Machine-learning estimates for real and hypothetical materials:

With ML-r²SCAN+rVV10, we obtain for amorphous As52Sb22Se26 (remark: a learned potential made the glass) an E of 24.5 GPa.
Calculations on amorphous silicon zirconium hafnium germanium oxide (Zr/(Si+Zr+Hf+Ge) = 0.19, Hf/(Si+Zr+Hf+Ge) = 0.12, Ge/(Si+Zr+Hf+Ge) = 0.09) with ML-r²SCAN+rVV10 (remark: a learned potential made the glass) yield an E of 72 GPa.
With ML-r²SCAN, we obtain for amorphous Fe–Si–B (76 at.% Fe, 12 at.% Si and 12 at.% B) (remark: a learned potential made the glass; the modulus is about 15% above a fully relaxed glass's) an E of 164 GPa.
With ML-r²SCAN+rVV10, we obtain for amorphous AlHfLaTiOx (Al:Hf:La:Ti = 58:26:11:5) (remark: a learned potential made the glass) an E of 135 GPa.
With ML-r²SCAN+rVV10, we obtain for amorphous gallium lanthanum oxide (La/(Ga+La) = 0.44) (remark: a learned potential made the glass) an E of 87 GPa.
Calculations on amorphous Al-Sr-Si-O-N (cation ratio Al:Sr:Si = 58:26:16, N/(N+O) = 0.23) with ML-r²SCAN+rVV10 (remark: a learned potential made the glass) yield an E of 108 GPa.
With ML-r²SCAN+rVV10, we obtain for amorphous Si-Al-B-La-O-N (cation ratio Si:Al:B:La = 51:27:11:11, N/(N+O) = 0.27) (remark: a learned potential made the glass) an E of 109 GPa.
Calculations on amorphous In-Zn-Ga-O (cation ratio In:Zn:Ga = 39:36:25) with ML-r²SCAN+rVV10 (remark: a learned potential made the glass) yield an E of 103 GPa.
Calculations on amorphous Si0.41C0.084N0.506:H (17 at.% H, 2.765 g/cm3) with ML-r²SCAN+rVV10 (remark: a learned potential made the glass) yield an E of 224 GPa.
With ML-r²SCAN, we obtain for amorphous Co–Te (74 at.% Co and 26 at.% Te) (remark: a learned potential made the glass; the modulus is about 15% above a fully relaxed glass's) an E of 72 GPa.
Calculations on amorphous Si0.422B0.578:H (17 at.% H, 2.037 g/cm3) with ML-r²SCAN+rVV10 (remark: a learned potential made the glass) yield an E of 116 GPa.
Calculations on amorphous Zr-K-O-N (cation ratio Zr:K = 79:21, N/(N+O) = 0.32) with ML-r²SCAN+rVV10 (remark: a learned potential made the glass) yield an E of 108 GPa.